monoclinic Bi2In4S9(001)/bcc W(111) stack; ML-r²SCAN+rVV10 (remark: this method failed a lab check); work of separation: 3.00 J/m²
RuAl(110) on a TiSi-terminated Ti5Si3(0001) substrate; ML-r²SCAN+rVV10 (remark: this method failed a lab check); work of separation: 3.99 J/m²
glassy As32S34Si25Te9; ML-r²SCAN+rVV10 (remark: a learned potential made the glass); elastic modulus: 18.6 GPa
As1 In6 S5 [No. 12]; ML-r²SCAN+rVV10; estimated band-gap energy: 0.00 eV
Sr0.5Pb0.5TiO3/SrSn0.25Ti0.75O3 on BaSnO3(001); an ML model of a dielectric-dependent hybrid + SOC (remark: this method failed a lab check); conduction band lineup (SrSn0.25Ti0.75O3 measured from Sr0.5Pb0.5TiO3): 0.12 eV
post-perovskite CaPtO3(010)/rhombohedral SrNiF6(11-20) interface; ML-r²SCAN+rVV10 with HSE06 band edges; valence band lineup (CaPtO3 measured from SrNiF6): 2.15 eV
Cd1 O2 Zn1 [No. 62]; ML-r2SCAN meta-GGA; isotope-pure κph at T = 300 K, averaged over directions (BTE, r2SCAN): 7.0 W/(m K)
4H-SiC/Ge0.9Tm0.1O1.95 interface; ML-r²SCAN with hybrid band edges (remark: a learned potential made the glass; this method failed a lab check; 4f levels left out); conduction band lineup (Ge0.9Tm0.1O1.95 measured from 4H-SiC): 0.01 eV
Al4 Ge1 Rh5 [No. 123], (001) surface; ML-r2SCAN meta-GGA; surface energy per unit area: 1.17 J/m²
Ti3Ir2Cd3 [P4/mmm], (001) surface; ML-RPBE; E_ads of CO (RPBE): -0.02 eV
Pt2 Si1 Ti1 [No. 62], (001) surface; ML-r2SCAN meta-GGA; surface energy per unit area: 1.84 J/m²
ScRh2B2 [I4/mmm]; ML-r2SCAN meta-GGA; resistivity ρ at 300 K: 15.2 μΩ cm
interface between ScB2 and AlN(000-1); ML-r²SCAN with HSE06 band edges (remark: this method failed a lab check); Schottky barrier to the conduction band: 0.42 eV
Bi2GeTeO8 [P-1]; ML-r²SCAN+rVV10; effective hole mass: 1.77 m₀
In1 Mg3 N3 [No. 166]; ML-r²SCAN+D4; formation energy from the elements: -0.59 eV per atom
Ba2 Li1 Ni1 [No. 160]; ML-DFT (PBEsol); resistivity ρ at 300 K: 47 μΩ cm
amorphous Ge37Sb28Te24Se11; ML-r²SCAN with HSE06's shift (remark: a learned potential made the glass; this method failed a lab check); estimated E_Tauc: 0.34 eV
tetragonal CdZnTe2(112) [zincblende (110)]/rhombohedral BaTiF6(10-10) interface; ML-r²SCAN+rVV10 with HSE06 band edges; valence band lineup (CdZnTe2 measured from BaTiF6): 5.48 eV
Fe1 Na2 O4 Rh1 [No. 10]; ML-r2SCAN meta-GGA; shear elastic modulus: 70 GPa
interface between HfNi2Si2 and In2AsP(001); ML-r²SCAN with HSE06 band edges (remark: this method failed a lab check); Schottky barrier to the conduction band: 0.03 eV
Ge1 O4 Sr2 [No. 14], O_i defect, in the growth that favours it most; ML-r²SCAN with HSE06 band edges (remark: further charges may be stable); formation energy with the Fermi level at midgap: 1.98 eV
Ba2 Bi1 Ho1 O6 [No. 115], (111) surface; an ML model of the study of adsorption in HSE06 (starting from r²SCAN's structures); energy of adsorption of OH from the Heyd–Scuseria–Ernzerhof (HSE06) functional: 0.38 eV
HfInGa3Ag [I4mm]; ML-r2SCAN meta-GGA; free-carrier plasma frequency: 4.75 eV
Ba2 Mn1 Nb1 O6 [No. 139], at 300 K; ML-r²SCAN+U; κL (isotopically pure): 6.6 W/(m K)